AgB4O6F in C2, no. 5 by ML-DFT (r2SCAN) → hole mass 14.7 m_e
KAlBr2F2 in P4/mmm, no. 123 by ML-DFT (r2SCAN) → hole mass 1.43 m_e
CaMn3Al2Fe3AsO13 in C2 by ML-r2SCAN+U → hole mass 7.9 m_e
Al8SbAs7 in F-43m by ML-DFT (r2SCAN) → hole mass 0.51 m_e
Sr2BeAlC2IO12 in R3, no. 146 by ML-DFT (r2SCAN) → hole mass 12.0 m_e
Na2PbSnO4 in Pmn2_1, no. 31 by ML-DFT (r2SCAN) → hole mass 2.09 m_e
CaHfSc3Al3O12 in P21/m by ML-DFT (r2SCAN) → hole mass 2.84 m_e
La2TeO6 in P2_1/c, no. 14 by ML-DFT (r2SCAN) → hole mass 6.5 m_e
YVSe2S2 in P-1 by ML-r2SCAN+rVV10 → hole mass 1.39 m_e
KLiHfF6 in P-31c, no. 163 by ML-DFT (r2SCAN) → hole mass 28.9 m_e
K2AlOHF5 in P2, no. 3 by ML-r2SCAN+rVV10 → hole mass 27.7 m_e
Cu2TaO4 in I4_1/a, no. 88 by ML-r2SCAN, averaged at 300 K, over all directions → mean hole mass 6.1 mₑ